Surrogate-model predictions

* Im-3m Li(110) on I41/amd HfSiO4(110): ML-predicted r²SCAN+rVV10 (remark: this method failed a lab check: work of separation) work of separation (WoS) 1.38 J/m²
* Os(10$\bar{1}$1) [P6$_3$/mmc]/TaN(10$\bar{1}$1) [P$\bar{6}$2m] stack: ML-predicted r²SCAN+rVV10 work of separation (WoS) 4.52 J/m²
* Ti$_5$Al$_2$C$_3$(0001) [R$\bar{3}$m]/LaGa$_2$(0001) [P6/mmm] stack: ML-predicted r²SCAN+rVV10 work of separation (WoS) 3.57 J/m²
* Mg(0001)/B-terminated W$_2$B(001) (CuAl2 structure): ML-predicted r²SCAN+rVV10 (remark: this method has passed no lab check, and failed one on pairs that react) interfacial cleavage energy 2.4 J/m²
* PrCd(110) [Pm$\bar{3}$m]/LaSn$_3$(110) [Pm$\bar{3}$m] stack: ML-predicted r²SCAN+rVV10 work of separation (WoS) 1.79 J/m²
* SrMg(111) [Pm$\bar{3}$m]/ZnGeO$_3$(0001) [R$\bar{3}$] stack: ML-predicted r²SCAN+rVV10 (remark: this method failed a lab check: work of separation) work of separation (WoS) 1.94 J/m²
* NdSb(100) [Fm$\bar{3}$m]/Ti$_2$C(100) [Fd$\bar{3}$m] stack: ML-predicted r²SCAN+rVV10 work of separation (WoS) 1.82 J/m²
* FeSn(10$\bar{1}$0) [P6/mmm]/LaB$_6$(111) [Pm$\bar{3}$m] stack: ML-predicted r²SCAN+rVV10 work of separation (WoS) 1.59 J/m²